Estimates from a network trained on simulations

* Cs3Nb2BiSe2IBr7 in P312: ML-r²SCAN+rVV10 hole mass 4 m_e
* GaAs0.875Sb0.125/ZnSe0.75Te0.25 on AlAs0.375P0.625(001): ML-HSE06+SOC (remark: this method failed a lab check) electron barrier from the first layer into the second 0.1 eV
* Cl in Ag at 600 K: ML-DFT-r2SCAN free energy of segregation to grain boundaries -0.5 eV
* Sr2NdTlO6 in P21/c, evaluated at temperature T = 300 K: ML-DFT-r2SCAN isotopically pure lattice thermal conductivity 2.0 W/(m K)
* Sc3Zr3CoSb2 in P-62m: ML-DFT-r2SCAN estimated band gap 0.0 eV
* YIn2SiSe2O in C2/m: ML-r²SCAN and r²SCAN+rVV10 electronic permittivity 10
* Cs3Rb2C5O5 in P21: ML-DFT-r2SCAN electronic permittivity by r2SCAN 2.6
* Yb3Cr4Ni12B5 in P4/mbm: ML-DFT-r2SCAN bulk modulus 168 GPa
* amorphous Zr45Hf36Sc19 oxide: ML-r²SCAN+rVV10 (remark: a learned potential made the glass) formation energy -3.7 eV/atom
* IrSn2/SiGe (001): ML-r²SCAN with HSE06 band edges (remark: this method failed a lab check) electron barrier 0.8 eV
* ML Bi2Te3/Cd (10-10): ML-r²SCAN+rVV10 with HSE06 band edges (remark: this method failed a lab check) electron barrier -0.7 eV
* amorphous scandium-antimony-selenium (13 at.% Sc, 23 at.% Sb and 64 at.% Se): ML-DFT-HSE06 (remark: a learned potential made the glass) estimated gap without tail states 1.9 eV
* Ta3W2Pt in P4/mmm: ML-DFT-r2SCAN plasma frequency 4.7 eV
* As2(SeO3)2(SeO4) in C2/c, (110) face: an ML model of the study of adsorption in HSE06+D4 (starting from r²SCAN's structures) adsorption energy of OH by HSE06+D4 2.2 eV
* Cu (001) coating on ZnTiO3 (0001): ML-r²SCAN+rVV10 (remark: this method failed a lab check) work of separation 1.2 J/m²
* NaNbO3 (sodium niobium oxide) in R-3: ML-DFT-r2SCAN (remark: without LO-TO splitting) highest zone-center phonon frequency 775 cm⁻¹
* amorphous Si0.8Hf0.2O1.71P0.19–3C-SiC interface: ML-r²SCAN with hybrid band edges (remark: a learned potential made the glass; this method failed a lab check) electron barrier 3.5 eV
* pectolite (NaCa2Si3O8(OH)), V_Si center: ML-r²SCAN with HSE06 band edges (remark: further charges may be stable) transition level above valence band (+1/0) 1.7 eV
* Al2W3S6O6(101) in P1, from the bulk band edges: ML-r²SCAN+U ionization potential 6.5 eV
* TiWGe in P3m1: ML-DFT-r2SCAN plasma frequency 3.1 eV
* Cd (0001) coating on LaScO3 (100): ML-r²SCAN+rVV10 with HSE06 band edges electron barrier 2.3 eV
* β-Al1.5Ga0.5O3/β-AlIn0.5Ga0.5O3 on β-AlIn0.25Ga0.75O3(010): an ML model of a dielectric-dependent hybrid+SOC (remark: this method failed a lab check) electron barrier from the first layer into the second -1.5 eV
* Mo(110) on ReB2(10−10) (rhenium diboride structure): ML-r²SCAN+rVV10 (remark: this method failed a lab check) work of separation 5.6 J/m²
* C8H15ClN2O in P-1, F on O's site, in the growth that favours it most: ML-r²SCAN+rVV10 with HSE06 band edges (remark: further charges may be stable) formation energy with Fermi level in mid gap 1.9 eV
* Sr2CeTaO6 in P21/c: ML-r²SCAN+U mean electron effective mass 1.1 electron masses
* a-La12.9Ti11.9Ta9.2O66: ML-r²SCAN with HSE06's shift (remark: a learned potential made the glass; this method failed a lab check) estimated Tauc gap 4.5 eV
* Ta (110) coating on Ti-terminated Ti2GaC (0001): ML-r²SCAN+rVV10 (remark: this method failed a lab check) work of separation 4.9 J/m²
* AgAlTi3O8 in P-1: ML-DFT-r2SCAN mean electron effective mass 5 electron masses
* Mg4SnSi in R-3m: ML-DFT-r2SCAN mean electron effective mass 0.26 electron masses
* iron-zirconium-silicon amorphous alloy (72 at.% Fe, 12 at.% Zr and 16 at.% Si): ML-DFT-r2SCAN (remark: a learned potential made the glass) density 7.0 g/cm³
* TaZnBe(010) in Cmcm: ML-DFT-r2SCAN adsorption energy of H by r2SCAN -0.7 eV
* EuGa2(SeO3)4 in Pmc21: ML-DFT-r2SCAN bulk modulus 61 GPa